Rough figures, taken from calculations and perturbed at random

HfSiO4 [I41/amd], La on Hf's site next to P on Si's site | approximate DFT-HSE06 | pair binding energy (positive means attraction) for neutral defects 7.02 eV
alpha-Al2O3 [R-3c], Ca on Al's site next to Zn on Al's site | approximate DFT-HSE06 | pair binding energy (positive means attraction) for Ca_Al[0] + Zn_Al[0] → (Ca_Al-Zn_Al)[0] 0.9 eV
monoclinic HfO2, Nb dopant on a Hf site next to an O self-interstitial | approximate DFT-HSE06 (remark: the host may rearrange around Nb_Hf–O_i(-3)) | pair binding energy (positive means attraction) for Nb_Hf[−] + O_i[2−] → (Nb_Hf-O_i)[3−] -0.37 eV
wurtzite AlN [P63mc], C on N's site next to a vacancy of N | approximate DFT-HSE06 | pair binding energy (positive means attraction) for C_N[−] + V_N[−] → (C_N-V_N)[2−] 0 eV
Si, substitutional Al next to substitutional Bi | approximate DFT-HSE06 | pair binding energy (positive means attraction) for neutral defects 1.96 eV
beta-Si3N4 [P63/m], Mg dopant on a Si site next to an O dopant on a N site | approximate DFT-HSE06 | pair binding energy (positive means attraction) for Mg_Si[−] + O_N[+] → (Mg_Si-O_N)[0] 1.7 eV
diamond-cubic Ge [Fd-3m], B on Ge's site next to N on Ge's site | approximate DFT-HSE06 | pair binding energy (positive means attraction) for B_Ge[−] + N_Ge[−] + 2 e⁻ → (B_Ge-N_Ge)[4−] -0.35 eV
tetragonal SrTiO3 [I4/mcm], Na on Sr's site next to Na on Sr's site | approximate DFT-HSE06 (remark: sensitive to the host's soft mode; the perfect host can distort, which the reference lacks; the host may rearrange around Na_Sr–Na_Sr(0)) | pair binding energy (positive means attraction) for neutral defects 1.04 eV
hexagonal BN, N antisite on the B site next to a N antisite on the B site | approximate DFT-HSE06 (remark: N_B(+2) may not be converged) | pair binding energy (positive means attraction) for Fermi energy at the valence band edge -1.82 eV
monoclinic ZrO2 [P21/c], N dopant on an O site next to a Nb dopant on a Zr site | approximate DFT-HSE06 | pair binding energy (positive means attraction) for N_O[−] + Nb_Zr[−] → (N_O-Nb_Zr)[2−] -0.41 eV
GaAs, Be dopant on a Ga site next to a H interstitial defect | approximate DFT-HSE06 | pair binding energy (positive means attraction) for Be_Ga[−] + H_i[+] → (Be_Ga-H_i)[0] 0.93 eV
ZnTe, P dopant on a Te site next to the Te vacancy | approximate DFT-HSE06 (remark: the host may rearrange around P_Te–v_Te(-1); P_Te–v_Te can rearrange into a lower defect; v_Te can rearrange into a lower defect) | pair binding energy (positive means attraction) for P_Te[−] + V_Te[0] → (P_Te-V_Te)[−] 0.29 eV
C [Fd-3m], substitutional Ge next to substitutional Mg | approximate DFT-HSE06 | pair binding energy (positive means attraction) for Ge_C[0] + Mg_C[2−] → (Ge_C-Mg_C)[2−] -1.57 eV
InP, Be dopant on an In site next to a H interstitial defect | approximate DFT-HSE06 | pair binding energy (positive means attraction) for neutral defects 2.18 eV
quartz (SiO2) [P3221], Al dopant on a Si site next to a Ga dopant on a Si site | approximate DFT-HSE06 | pair binding energy (positive means attraction) for Fermi energy at mid-gap -1.39 eV
CuAu-I ordered InGaAs2 [P-4m2], Si on In's site next to Zn on Ga's site, an ordered alloy | approximate DFT-HSE06 | pair binding energy (positive means attraction) for Si_In[+] + Zn_Ga[−] → (Si_In-Zn_Ga)[0] 0.33 eV